Machine-learning estimates, not calculations

Compound  Method  Remark  Interfacial work of separation [J/m²]
P6/mmm ScB2(10-11) on P-4m2 AlInP2(112) [zincblende (110)]  ML-estimated r²SCAN+rVV10  this method failed a lab check: work of separation  1.77
Pnma TiB(101) on P42/ncm AuBr(001)  ML-estimated r²SCAN+rVV10  this method failed a lab check: work of separation  2.62
P4/mmm CoPt(001) on I4/mcm Mo5Si3(100)  ML-estimated r²SCAN+rVV10  -  4.87
Pd(111)–orthorhombic perovskite-structured LaInO3(100) interface  ML-estimated r²SCAN+rVV10  this method failed a lab check: a work of adhesion's change between two substrates  1.63
La(001) on OsB2(110) (ruthenium diboride structure)  ML-estimated r²SCAN+rVV10  this method has passed no lab check, and failed one on pairs that react  2.9
RbNdS2(0001) (R-3m) on top of YVO4(100) (I4_1/amd)  ML-estimated r²SCAN+rVV10  -  0.34
Ir(001)–β-NaFeO2-structured MgSiN2(100) interface  ML-estimated r²SCAN+rVV10  this method failed its lab check  2.88
VNi3(101) (I4/mmm) on top of Ga(001) (Cmce)  ML-estimated r²SCAN+rVV10  -  3.93